A fitted model's guesses for known or invented materials:

## (10$\bar{1}$7)-oriented LaDyO$_{2}$ surface (space group R$\bar{3}$m)
ML-r2SCAN results
E$_{surf}$: 1.03 J/m^2